cubic CdS(110) contacted by Mo(100) by ML-r²SCAN+rVV10 with HSE06 band edges (remark: this method failed a lab check) -> electron barrier 0.09 eV
GeAsSe(001) contacted by MoSi2(101) by ML-r²SCAN+rVV10 with HSE06 band edges (remark: this method failed a lab check) -> electron barrier 0.93 eV
P63/mmc Ti2AlN(0001) on Pnma SrHfO3(010) by ML-r²SCAN+rVV10 with HSE06 band edges (remark: this method failed a lab check) -> electron barrier 1.31 eV
CaB2O4(001) contacted by Pt2Te3(0001) by ML-r²SCAN+rVV10 with HSE06 band edges (remark: this method failed a lab check) -> electron barrier 4.23 eV
CuScS2(11-20) contacted by LaB6(111) by ML-r²SCAN+rVV10 with HSE06 band edges (remark: this method failed a lab check) -> electron barrier 0.66 eV
I41/amd Sn(110) on Fm-3m CaO(100) by ML-r²SCAN+rVV10 with HSE06 band edges (remark: this method failed a lab check) -> electron barrier 2.63 eV
AlGa3N4(010) [wurtzite (11-20)] contacted by Na(100) by ML-r²SCAN+rVV10 with HSE06 band edges (remark: this method failed a lab check) -> electron barrier 1.21 eV
InS(010) contacted by TaSe3(001), fit 2 by ML-r²SCAN+rVV10 with HSE06 band edges (remark: this method failed a lab check) -> electron barrier 0.74 eV
Pm-3m LaPd3(100) on I4/mcm BaTe2(101) by ML-r²SCAN+rVV10 with HSE06 band edges (remark: this method failed a lab check) -> electron barrier 0.92 eV
RbGeI3(110) contacted by Nb(110) by ML-r²SCAN+rVV10 with HSE06 band edges (remark: this method failed a lab check) -> electron barrier 0.66 eV
CaSO4(001) contacted by TiAl(001) by ML-r²SCAN+rVV10 with HSE06 band edges (remark: this method failed a lab check) -> electron barrier 2.32 eV
Fm-3m CoSi2(110) on P4/nmm LaOF(001) by ML-r²SCAN+rVV10 with HSE06 band edges (remark: this method failed a lab check) -> electron barrier 3.15 eV
CsHgF3(100) contacted by Pd2Ge(10-10) by ML-r²SCAN+rVV10 with HSE06 band edges (remark: this method failed a lab check) -> electron barrier 0.31 eV
Sb2S3(100) contacted by cubic La(100) by ML-r²SCAN+rVV10 with HSE06 band edges (remark: this method failed a lab check) -> electron barrier 0.48 eV
AgIn5Se8(001) contacted by TbMg(100) by ML-r²SCAN+rVV10 with HSE06 band edges (remark: this method failed a lab check; 4f levels left out) -> electron barrier 0.57 eV
InSe(0001) [P-6m2] contacted by tetragonal MoO2(100) by ML-r²SCAN+rVV10 with HSE06 band edges (remark: this method failed a lab check) -> electron barrier 1.09 eV
InGaSb2(100) [zincblende (110)] contacted by TiH2(101) by ML-r²SCAN+rVV10 with HSE06 band edges (remark: this method failed a lab check) -> electron barrier -0.17 eV
BaZrO3(100) contacted by Fe3Al2Si4(001) by ML-r²SCAN+rVV10 with HSE06 band edges (remark: this method failed a lab check) -> electron barrier 0.90 eV
Cu2O(111) contacted by ScPd3(100) by ML-r²SCAN+rVV10 with HSE06 band edges (remark: this method failed a lab check) -> electron barrier 0.75 eV
Im-3m Ta(100) on F-43m BN(100) by ML-r²SCAN+rVV10 with HSE06 band edges (remark: this method failed a lab check) -> electron barrier 2.81 eV
GdScO3(100) contacted by Ga(111) by ML-r²SCAN+rVV10 with HSE06 band edges (remark: this method failed a lab check; 4f levels left out) -> electron barrier 2.41 eV
AgScSe2(0001) contacted by NiGe(101), fit 3 by ML-r²SCAN+rVV10 with HSE06 band edges (remark: this method failed a lab check) -> electron barrier 0.85 eV
GeAsSe(001) contacted by Zr3Te(100) by ML-r²SCAN+rVV10 with HSE06 band edges (remark: this method failed a lab check) -> electron barrier 1.36 eV
LuNbO4(110) contacted by Au(111) by ML-r²SCAN+rVV10 with HSE06 band edges (remark: this method failed a lab check) -> electron barrier 3.00 eV